Approximate values from a learned model for known or invented materials

1. SnS monolayer contacted by Cr (110): ML-r2SCAN+rVV10 with HSE06 band edges (remark: this method failed a lab check) Schottky barrier Φn 1.0 eV
2. MoSSe monolayer (Se side down) contacted by Ti3C2Cl2: ML-r2SCAN+rVV10 with HSE06 band edges (remark: this method failed a lab check) Schottky barrier Φn 1.0 eV
3. h-BN monolayer contacted by Ca2N: ML-r2SCAN+rVV10 with HSE06 band edges (remark: this method failed a lab check) Schottky barrier Φn 1.9 eV
4. MoSSe monolayer (S side down) contacted by Ti (0001): ML-r2SCAN+rVV10 with HSE06 band edges (remark: this method failed a lab check) Schottky barrier Φn 0.8 eV